Learned estimates of DFT results (not calculations).

Calculations on P₁₃H₁₄ClN (space group No. 4) with ML-r2SCAN+rVV10 yield a valence-band hole effective mass of 6.3 m_0.

Calculations on RbInSb (space group No. 12) with ML-r2SCAN+rVV10 yield a valence-band hole effective mass of 0.51 m_0.

With ML-r²SCAN, we obtain for SrNb₂Hg₂B₂O₁₁ (space group No. 147) a valence-band hole effective mass of 2.61 m_0.

With ML-r²SCAN, we obtain for CaErBiB4O10 (space group P-1) a valence-band hole effective mass of 4.5 m_0.